Estimates, from a fitted model

Columns: ML-estimated bandgap [eV]; ML-estimated static dielectric constant; ML-estimated elastic modulus [GPa]
GaHg2SbCl4 2.7 14.2 20.8
AsBi₃O₆ 2.8 29.8 68
I4₁/amd Lu₀.₇Yb₀.₃VO₄ 3.6 11.1 152
BaNi₂O₈Sb₂ 2.7 11.8 121
V₁.₅Ti₀.₅O₃ 0.13 19.4 196
Ca₂Fe₂O₃S₂ 1.2 15.6 102
NdOPdTe 1.3 22.7 83
Cs3Fe0.15Bi1.85Br9 2.3 10.4 16.9